{"formula": "C6H6FNO2S", "sg": "Cc", "xc": "ML-r2SCAN+rVV10", "electron effective mass [m_e]": 6}
{"formula": "glassy Mg-Fe (8 at.% Fe, balance Mg, 2.013 g/cc)", "xc": "ML-r2SCAN+rVV10", "remark": "a learned potential made the glass", "Young's modulus [GPa]": 45}
{"formula": "Ca2Ir2Sb3Sn", "sg": "Cm", "xc": "ML-DFT (r2SCAN)", "G [GPa]": 35}
{"formula": "Mg3Nb6O11(11-20)/MnF2(100) heterointerface", "xc": "ML-r2SCAN+rVV10 with HSE06 band edges", "valence band step from MnF2 to Mg3Nb6O11 [eV]": 2.4}
{"formula": "In0.875Ga0.125Sb–In0.75Al0.25Sb heterointerface on a (001) In0.625Al0.375Sb substrate", "xc": "ML-HSE06+SOC", "remark": "this method failed a lab check", "conduction band step from In0.875Ga0.125Sb to In0.75Al0.25Sb [eV]": 0.3}
{"formula": "Y(SeO3)F", "sg": "P21/c", "case": "interstitial H", "xc": "an ML model of the study of a defect (r2SCAN+rVV10, against HSE06's band edges, with one trapped carrier's self-interaction removed)", "remark": "further charges may be stable", "formation energy of the defect with the Fermi level at mid-gap, under growth conditions that favour it [eV]": 1.3}
{"formula": "ScB4", "sg": "P4/mbm", "xc": "ML-DFT (r2SCAN)", "predicted bandgap energy [eV]": 0.0}
{"formula": "GaAl3N4", "sg": "Pmn21", "case": "Si on N's site", "xc": "ML-hybrid DFT (HSE06)", "remark": "further charges may be stable", "(0/+) CTL above the VBM [eV]": 2.1}